Estimates, from a fitted model

# ML-estimated shear modulus [GPa]; ML-estimated bulk modulus [gigapascals]; ML-estimated Debye temperature Θ_D [K]; ML-estimated enthalpy of formation ΔH_f [eV per atom]; ML-estimated volume per atom [Å³/atom]
Dy2Cr3Sb3Mo2O19: 43.7, 80, 373, -2.30, 13.4
Fe0.3Sb0.7: 69, 90, 324, -0.08, 21
ScFe3C: 86, 180, 489, -0.28, 11.7
Ca0.01Mg0.01Mn0.588Co0.392GeO3: 52, 120, 467, -1.92, 11.6
Na2AlF5: 25.4, 46, 440, -3.53, 12.2
CaCeN2: 66, 120, 434, -1.56, 15.7
Mg3Al2Ge3O12: 85, 160, 665, -2.75, 9.9
gold triiodide: 6.9, 13, 104, -0.06, 38
Cr2Bi4Se9: 20.9, 41, 182, -0.43, 25
Ti4NbC4Ni: 125, 220, 646, -0.83, 11.2
Ga2Si: 37.4, 68, 339, 0.00, 19.3
InCuAgTe3: 14.9, 41, 165, -0.25, 30
Sc0.99Au0.01B5.87: 84, 170, 800, -0.40, 9.2
LaCrO2.8Cs0.2: 79, 150, 443, -3.07, 13.1
Tb0.9Dy0.1: 22.4, 39, 167, -0.08, 32
orthorhombic copper stannate (Pnma): 61, 110, 417, -1.45, 11.3
BaTi4(MnO4)3: 86, 160, 543, -2.99, 11.3
SnFe3Ge2: 61, 120, 361, -0.09, 15.1
hexagonal Ti2AlP (P6_3/mmc): 86, 130, 585, -0.92, 15.6
Y3VN: 49.7, 90, 335, -0.76, 21
BaNaF3: 30.8, 55, 352, -3.71, 15.6
BaEr2H8: 41.5, 57, 366, -0.63, 11.6
Ge2MnO8SrZr: 40.5, 100, 403, -2.65, 13.8
KCaF3: 28.1, 50, 419, -3.74, 16.8